Surrogate-model predictions for possibly hypothetical materials (not calculations):

ML-r2SCAN run on KZn4(GaO3)3 (space group P2/c), Ga_Zn–Zn_Ga double antisite, charge: 0 finished: energy required to interchange two atoms on nearby lattice sites = 0.18 eV
ML-r2SCAN run on La5Sb3S (space group P63/mcm), Sb_La–La_Sb double antisite, charge: 0 finished: energy required to interchange two atoms on nearby lattice sites = 4.76 eV
ML-r2SCAN run on Ni3Ir (space group Pm-3m), Ni_Ir–Ir_Ni double antisite, charge: 0 finished: energy required to interchange two atoms on nearby lattice sites = -0.01 eV
ML-r2SCAN run on Sr2Ag(PO4)2 (space group C2/m), Ag and Sr on each other's sites, charge: 0 finished: energy required to interchange two atoms on nearby lattice sites = 1.84 eV
ML-r²SCAN+U run on Ca3Fe2N7 (space group Cmc21), Ca_Fe–Fe_Ca double antisite, charge: 0 finished: energy required to interchange two atoms on nearby lattice sites = 2.90 eV
ML-r2SCAN run on pyrochlore Lu2Sn2O7, Lu_Sn–Sn_Lu double antisite, charge: 0 finished: energy required to interchange two atoms on nearby lattice sites = 2.71 eV
ML-r2SCAN run on YIr2 (space group Fd-3m), Ir_Y–Y_Ir double antisite, charge: 0 finished: energy required to interchange two atoms on nearby lattice sites = 4.44 eV
ML-r2SCAN run on Pd2NdAs2 (space group I4/mmm), Nd–Pd antisite pair, charge: 0 finished: energy required to interchange two atoms on nearby lattice sites = 3.54 eV